The following values are all machine-learning estimates of the named functional's results, rather than calculations or measurements. Some random noise has been added.

The surrogate r²SCAN+rVV10 value of the work of separation for the Sn(100)/B-terminated ScB2(11-21) junction incorporating Zr at 6.7 atoms per nm² (remark: this method has passed no lab check, and failed one on pairs that react) is about 2.6 J m-2.
The surrogate r²SCAN+rVV10 prediction for the interfacial work of separation (both surfaces relaxed, impurity retained by the one that binds it more strongly) of the Rh(111)-on-PdCoO2(01-12) interface carrying a sheet density of 8.7e14 Mg atoms per cm² (remark: this method has passed no lab check, and failed one on pairs that react) is 1.78 J m-2.
Note that the surrogate r2SCAN segregation energy (best interface site versus semiconductor bulk, negative values favour pile-up) for an interface between Ni3Ge and Ge(111) containing the Zn interstitial (remark: an idealized interface) is -1.8 eV.
As for the Gd5Si3/Si(111) interface with the Li_i defect (remark: an idealized interface), the interface segregation energy with surrogate r2SCAN comes out at about -0.4 eV.
In this work, the work of separation (relaxed separated slabs minus the joined interface, per unit area, with the impurity on its preferred side) for a film of Ag(111) on Sr-terminated SrHfO3(010) with 2.0e14 atoms/cm² of Ti at the interface (remark: not checked against measurements) at the surrogate r2SCAN level is 1.05 J m-2.
The surrogate r2SCAN interface segregation energy for the Co_i defect at the boundary between Ge(100) and a film of Sr (remark: an idealized interface) is -1.2 eV.
Surrogate r2SCAN predicts the best-site segregation energy for interstitial Mo at the YC2 (relaxed from COD 1532420)/Si(110) interface (remark: an idealized interface) to be -2.1 eV.
